# Machine-learning estimates (not simulated directly)

| Formula | Space group | Case | Functional | Remark | Result |
|---|---|---|---|---|---|
| Ti2Ge2AsTe | P4mm | - | ML-r²SCAN | - | bulk modulus 104 GPa |
| MoLu2O6 | I-42m | Re on the Mo site (Re_Mo) | ML-r2SCAN with HSE06 band edges | further charges may be stable | transition level above valence band (+1/0) 3.2 eV |
| CeTi7S16 | P-1 | - | ML-r²SCAN | - | static dielectric constant 67 |
| Ga4Sb2O9(101) slab | Pbam | - | ML-r²SCAN | - | ionization potential 6.2 eV |
| a-Ta2O5-MgO (molar ratio 66.7:33.3) | - | - | ML-r2SCAN with HSE06's shift | a learned potential made the glass; this method failed a lab check | estimated Tauc gap 4.7 eV |
| monolayer WS2 on Ag(111) | - | - | ML-r2SCAN+rVV10 with HSE06 band edges | this method failed a lab check | electron barrier 0.4 eV |
| FeCoV6(312) slab | Pm-3 | - | ML-r²SCAN | - | surface energy 3.1 J/m² |
| AgMg (110) on a LaPO4 (010) substrate | - | - | ML-r2SCAN+rVV10 with HSE06 band edges | - | electron barrier 2.6 eV |